Surrogate-model predictions

film of cubic YAg(111) on cubic Mg$_2$Si(110) by ML-r2SCAN+rVV10 (remark: this method failed a lab check: work of separation) => separation work 1.92 J/m^2
film of cubic Mo(110) on orthorhombic SrCaGe(100) by ML-r2SCAN+rVV10 (remark: this method failed a lab check: work of separation) => separation work 1.49 J/m^2
film of hexagonal MgB$_2$(0001) on cubic Pt(111) by ML-r2SCAN+rVV10 => separation work 4.46 J/m^2
film of cubic GaAs(110) on hexagonal K$_3$P(10$\bar{1}$0) by ML-r2SCAN+rVV10 => separation work 0.49 J/m^2
film of rhombohedral BaTiF$_6$(11$\bar{2}$0) on rhombohedral Ga$_2$O$_3$(0001) by ML-r2SCAN+rVV10 => separation work 0.47 J/m^2
film of cubic YB$_6$(111) on cubic InP(110) by ML-r2SCAN+rVV10 (remark: this method failed a lab check: work of separation) => separation work 0.94 J/m^2
film of tetragonal W$_5$Si$_3$(110) on hexagonal MoC(11$\bar{2}$0) by ML-r2SCAN+rVV10 => separation work 4.59 J/m^2
film of hexagonal Ti(10$\bar{1}$0) on cubic BaSe(100) by ML-r2SCAN+rVV10 (remark: this method failed a lab check: work of separation) => separation work 1.57 J/m^2